Calculated results with some random noise added

polar orthorhombic HfO<sub>2</sub> in Pca2<sub>1</sub>, F-Mg pair (FO–MgHf) by approximate HSE => association energy ((F<sub>O</sub>-Mg<sub>Hf</sub>)<sup>3-</sup> formed from F<sub>O</sub><sup>-</sup> + Mg<sub>Hf</sub><sup>2-</sup>, positive means attraction) 0.72 eV
bixbyite In<sub>2</sub>O<sub>3</sub> in Ia-3, N-F pair (N<sub>O</sub>–F<sub>i</sub>) by approximate HSE (remark: N_O–F_i(+1) can rearrange into a lower defect; the host may rearrange around N_O–F_i(+1); N_O–F_i can rearrange into a lower defect; F_i can rearrange into a lower defect) => association energy (E<sub>F</sub> = E<sub>v</sub> + E<sub>g</sub>/2, positive means attraction) 1.15 eV
w-AlN, O-Zr pair (ON–ZrAl) by approximate HSE => acceptor ionization energy (0/−) 4.6 eV
zinc blende AlAs, Be-vacancy pair (BeAl–VAl) by approximate HSE (remark: the host may rearrange around Be_Al–v_Al(0); Be_Al–v_Al can rearrange into a lower defect; v_Al can rearrange into a lower defect) => association energy (neutral defects, positive means attraction) 1.07 eV
beta-Ga<sub>2</sub>O<sub>3</sub>, Ti-vacancy pair (TiGa–VO) by approximate HSE => association energy (n-type limit, E<sub>F</sub> = E<sub>c</sub>, positive means attraction) 0.03 eV
anatase TiO<sub>2</sub>, interstitial Cu (Cu<sub>i</sub>) diffusion, q=+2, unpaired electrons: 1 by approximate r²SCAN => barrier to long-range migration in three dimensions 0.53 eV
wurtzite GaN in P6<sub>3</sub>mc, Fe-N pair (Fe<sub>Ga</sub>–N<sub>i</sub>) by approximate HSE => association energy ((Fe<sub>Ga</sub>-N<sub>i</sub>)<sup>-</sup> formed from Fe<sub>Ga</sub><sup>0</sup> + N<sub>i</sub><sup>-</sup>, positive means attraction) 1.3 eV
diamond cubic Si, As-Se pair (AsSi–SeSi) by approximate HSE => association energy (neutral defects, positive means attraction) 1.1 eV
diamond (C), B-Mg pair (BC–MgC) by approximate HSE => association energy ((B<sub>C</sub>-Mg<sub>C</sub>)<sup>2-</sup> formed from B<sub>C</sub><sup>-</sup> + Mg<sub>C</sub><sup>-</sup>, positive means attraction) -1.02 eV
HfZrO<sub>4</sub> in Pc, Ga-H pair (Ga<sub>Hf</sub>–H<sub>i</sub>), an ordered alloy by approximate HSE => association energy (neutral defects, positive means attraction) 4.94 eV
A-La<sub>2</sub>O<sub>3</sub>, Al-F pair (AlLa–FO) by approximate HSE => association energy ((Al<sub>La</sub>-F<sub>O</sub>)<sup>0</sup> formed from Al<sub>La</sub><sup>-</sup> + F<sub>O</sub><sup>+</sup>, positive means attraction) 0.4 eV
α-quartz SiO<sub>2</sub>, Ge-S pair (GeSi–SO) by approximate HSE => association energy ((Ge<sub>Si</sub>-S<sub>O</sub>)<sup>+</sup> formed from Ge<sub>Si</sub><sup>0</sup> + S<sub>O</sub><sup>+</sup>, positive means attraction) 0.51 eV
monoclinic ZrO<sub>2</sub>, Al-Ta pair (AlZr–TaZr) by approximate HSE => association energy (neutral defects, positive means attraction) 3.69 eV
α-quartz GeO<sub>2</sub>, Hf-vacancy pair (HfGe–VGe) by approximate HSE (remark: v_Ge can rearrange into a lower defect) => association energy (neutral defects, positive means attraction) 1.78 eV
fluorite CaF<sub>2</sub>, F-F pair (F<sub>i</sub>–F<sub>i</sub>) by approximate HSE (remark: the host may rearrange around F_i(+1)) => association energy (Fermi level at the host's own trapped hole's level, positive means attraction) 0.27 eV
InGaZnO<sub>4</sub> in P2/m, F-N pair (FO–NO), an ordered alloy by approximate HSE (remark: the host may rearrange around N_O(+2)) => association energy ((F<sub>O</sub>-N<sub>O</sub>)<sup>3+</sup> formed from F<sub>O</sub><sup>+</sup> + N<sub>O</sub><sup>2+</sup>, positive means attraction) -1.04 eV
rutile SnO2 in P42/mnm, Sb on Sn's site next to Zn on Sn's site by approximate HSE => association energy ((Sb<sub>Sn</sub>-Zn<sub>Sn</sub>)<sup>0</sup> formed from Sb<sub>Sn</sub><sup>+</sup> + Zn<sub>Sn</sub><sup>-</sup>, positive means attraction) 1.3 eV
alpha-Al<sub>2</sub>O<sub>3</sub> in R-3c, Ga-vacancy pair (GaAl–VAl) by approximate HSE (remark: Ga_Al–v_Al can rearrange into a lower defect; v_Al can rearrange into a lower defect) => association energy (neutral defects, positive means attraction) -0.18 eV
4H-SiC, Ge-C pair (Ge<sub>Si</sub>–C<sub>i</sub>) by approximate HSE => association energy (neutral defects, positive means attraction) -0.11 eV
wurtzite ZnO in P63mc, Na on Zn's site next to Si on Zn's site by approximate HSE (remark: a level of Na_Zn may be missing) => association energy (p-type limit, E<sub>F</sub> = E<sub>v</sub>, positive means attraction) 1.06 eV
ZB GaAs, As-vacancy pair (AsGa–VGa) by approximate HSE (remark: As_Ga–v_Ga can rearrange into a lower defect; v_Ga can rearrange into a lower defect) => association energy (neutral defects, positive means attraction) 1.72 eV
alpha-Ge, Al-As pair (AlGe–AsGe) by approximate HSE => association energy ((Al<sub>Ge</sub>-As<sub>Ge</sub>)<sup>0</sup> formed from Al<sub>Ge</sub><sup>-</sup> + As<sub>Ge</sub><sup>+</sup>, positive means attraction) 1.11 eV
ordered zinc blende SiGe, interstitial K (K<sub>i</sub>) diffusion, q=+1 by approximate r²SCAN => barrier to long-range migration in three dimensions 1.33 eV
rhombohedral LaAlO3 in R-3c, vacancy of La next to a vacancy of O by approximate HSE => E<sub>c</sub> − ε(0/−) 4.8 eV
hafnon (HfSiO<sub>4</sub>), N-vacancy pair (NO–VO) by approximate HSE => association energy (neutral defects, positive means attraction) 1.17 eV
2H-MoS<sub>2</sub>, P-Ta pair (PS–TaMo) by approximate HSE => association energy ((P<sub>S</sub>-Ta<sub>Mo</sub>)<sup>2-</sup> formed from P<sub>S</sub><sup>-</sup> + Ta<sub>Mo</sub><sup>-</sup>, positive means attraction) -0.61 eV